Machine-learning estimates, not calculations

estimated r2SCAN+rVV10 gives the Pm-3m YbIn(111)/P-3m1 Ti2O(01-11) interface a work of separation of 2.22 J/m².
estimated r2SCAN+rVV10 gives the P6_3/mmc Ru(0001)/R-3c Cr2O3(0001) interface (remark: this method failed a lab check: work of separation) a work of separation of 1.82 J/m².